Machine-learning estimates, not calculations

compound & method & remark & ideal work of separation [J/m²] \\
\hline
rhombohedral TeO$_3$(11$\bar{2}$0)/monoclinic HfS$_3$(001) junction & ML-predicted r2SCAN+rVV10 & - & 0.7 \\
Imma BaAg2(011) on P-3m1 Er2O2Se(01-11) & ML-predicted r2SCAN+rVV10 & this method failed a lab check: work of separation & 0.9 \\
cubic Ac(110)/hexagonal AuSn(10$\bar{1}$1) junction & ML-predicted r2SCAN+rVV10 & - & 2.5 \\
rhombohedral HgIn(10$\bar{1}$4)/tetragonal CuGaSe$_2$(101) junction & ML-predicted r2SCAN+rVV10 & this method failed a lab check: work of separation & 0.9 \\
orthorhombic Pd$_2$B(010)/cubic Co$_2$FeAl(110) junction & ML-predicted r2SCAN+rVV10 & - & 3.4 \\
trigonal ThCu$_2$P$_2$(10$\bar{1}$1)/orthorhombic AlInN$_2$(100) [wurtzite (11-20)] junction & ML-predicted r2SCAN+rVV10 & - & 1.6 \\
Fm-3m TiC(100) on P63mc AlN(10-10) & ML-predicted r2SCAN+rVV10 & this method failed a lab check: work of separation & 1.6 \\
I-4 Ni3P(100) on Fm-3m NaI(100) & ML-predicted r2SCAN+rVV10 & this method failed a lab check: work of separation & 0.9 \\
rhombohedral Ti$_2$O$_3$(11$\bar{2}$0)/hexagonal Ti(10$\bar{1}$1) junction & ML-predicted r2SCAN+rVV10 & - & 3.6 \\
tetragonal Th$_2$N$_2$Te(103)/cubic TbNiSb(110) junction & ML-predicted r2SCAN+rVV10 & - & 1.2 \\
orthorhombic Cu$_3$Al(021)/hexagonal TiB$_2$(10$\bar{1}$1) junction & ML-predicted r2SCAN+rVV10 & - & 3.3 \\
P-6m2 MoC(10-10) on C2/c MgGeO3(110) & ML-predicted r2SCAN+rVV10 & this method failed a lab check: work of separation & 0.8 \\